According to ML-r2SCAN, orthorhombic LaZn6In6Cu2Ag (Cmmm, orthorhombic) has an incompressibility of 76 GPa.
According to ML-r2SCAN on a learned potential's paths, vacancy-mediated silver self-diffusion in trigonal intermetallic Ag37Bi2 (P-3, trigonal) (path: the easiest) has an activation energy for migration of 0.42 eV.
At the ML-r2SCAN level, cubic intermetallic Pd2CuSn (Fm-3m, cubic) shows an estimated band gap of 0.00 eV.
According to ML-r2SCAN, glassy Fe–W–Si–P (44 at.% Fe, 5 at.% W, 15 at.% Si and 36 at.% P) (remark: a learned potential made the glass) has a mass density of 6.58 g/cm^3.